Approximate values: calculated results with some random noise added.

Applied to Sb in place of As at the interface of Al0.5Ga0.5As on GaAs(001) (1.56×10¹⁴ per cm²), approximate r²SCAN gives the shift of the VBO and CBO (Al$_{0.5}$Ga$_{0.5}$As − GaAs) as 0.01 eV.
According to approximate HSE06, the ε(-5/-4) − E$_{v}$ for a substitutional carbon impurity at the aluminum site next to a substitutional lanthanum impurity at the aluminum site (C$_{Al}$–La$_{Al}$) in alpha-Al$_{2}$O$_{3}$ (#167) (remark: C_Al–La_Al(-4) has rearranged away from the named sites; the host may rearrange around C_Al–La_Al(-4); C_Al–La_Al(-4) may not be converged; C_Al–La_Al(-5) can rearrange into a lower defect; C_Al–La_Al(-5) has rearranged away from the named sites; the host may rearrange around C_Al–La_Al(-5); C_Al–La_Al(-5) may not be converged) equals 6.48 eV.
When a substitutional fluorine impurity at the oxygen site next to a substitutional nitrogen impurity at the oxygen site (F$_{O}$–N$_{O}$) in argutite (GeO$_{2}$) (remark: F_O–N_O(+6) may not be converged; F_O–N_O(+4) may not be converged; the host may rearrange around F_O–N_O(+6)) is treated with approximate HSE06, the ε(+4/+6) − E$_{v}$ is about -0.1 eV.
We consider the interface of Al0.25Ga0.75As on GaAs(001), for which the approximate r²SCAN conduction band offset (Al$_{0.25}$Ga$_{0.75}$As relative to GaAs) is 0.20 eV.
The approximate r²SCAN number for the energy on the Ga site in the eighth atomic layer of In$_{0.5}$Ga$_{0.5}$P relative to the main interface site of Sc_Al, Sc_Ga or Sc_In at the In$_{0.5}$Al$_{0.5}$P/In$_{0.5}$Ga$_{0.5}$P(001) interface (1.55×10¹⁴ cm⁻²) is about -0.03 eV.
The entry for a substitutional nitrogen impurity at the phosphorus site next to a vacancy on the phosphorus sublattice (N$_{P}$–V$_{P}$) in cubic GaP (remark: N_P–v_P can rearrange into a lower defect) records the approximate HSE06 metastable ε(+2/+3) − E$_{v}$ as 1.0 eV.
Approximate HSE06 predicts the binding energy E$_{b}$ (positive = bound) for neutral defects for a substitutional tungsten impurity at the hafnium site next to a vacancy on the hafnium sublattice (W$_{Hf}$–V$_{Hf}$) in baddeleyite-type HfO$_{2}$ (remark: the host may rearrange around W_Hf–v_Hf(0); W_Hf–v_Hf can rearrange into a lower defect; the host may rearrange around v_Hf(0)) to be 3.6 eV.
With the approximate r2SCAN+rVV10 with HSE06 band edges functional, the conduction band offset (arsenene relative to SnSe$_{2}$) for arsenene/SnSe$_{2}$ bilayer works out to about 1.7 eV.
Note on C on O's site next to Lu on Hf's site in monoclinic HfO2 (P21/c): metastable ε(-3/-2) − E$_{v}$ with approximate PBE0 is 3.91 eV.
Density functional theory with approximate r²SCAN puts the migration barrier ΔE$_{m}$ in all three dimensions (upper limit) for W$_{i}$ migration in polar orthorhombic HfO$_{2}$ (2+ charge state) at about 3.7 eV.
The short answer is that the approximate r²SCAN metastable ε(-1/0) − E$_{v}$ for a substitutional sodium impurity at the strontium site next to a vacancy on the strontium sublattice (Na$_{Sr}$–V$_{Sr}$) in tetragonal SrTiO$_{3}$ (remark: sensitive to the host's soft mode; the perfect host can distort, which the reference lacks; the host may rearrange around Na_Sr–v_Sr(0)) is 0.29 eV.
The approximate r2SCAN with HSE06 band edges result for the Schottky barrier to the valence band of a TiNi/N-terminated diamond(100) Schottky junction (remark: this method failed its lab check) is 2.08 eV.
We consider a substitutional carbon impurity at the nitrogen site next to a substitutional germanium impurity at the silicon site (C$_{N}$–Ge$_{Si}$) in beta-Si$_{3}$N$_{4}$, for which the approximate r²SCAN binding energy E$_{b}$ (positive = bound) for (C$_{N}$–Ge$_{Si}$)$^{0}$ formed from C$_{N}^{0}$ + Ge$_{Si}^{0}$ is 0.8 eV.
The entry for a substitutional zinc impurity at the indium site next to a vacancy on the indium sublattice (Zn$_{In}$–V$_{In}$) in cubic In$_{2}$O$_{3}$ records the approximate r²SCAN metastable ε(-3/-2) − E$_{v}$ as about 1.6 eV.
For Al0.875Ga0.125N/In0.0625Al0.9375N on AlN(0001), the conduction band offset (In$_{0.0625}$Al$_{0.9375}$N relative to Al$_{0.875}$Ga$_{0.125}$N) expected from approximate HSE06 + spin-orbit coupling is -0.1 eV.
The table lists the approximate HSE06 binding energy E$_{b}$ (positive = bound) for neutral defects for a substitutional silicon impurity at the aluminum site next to a substitutional silicon impurity at the aluminum site (Si$_{Al}$–Si$_{Al}$) in zinc-blende AlAs as about 0.35 eV.
